A fitted model's guesses for known or invented materials.

When MgCrSF5 (P-1) is calculated with ML-r2SCAN+U, the spacing of the two lowest conduction bands in the spin channel of the CBM is 0.26 eV.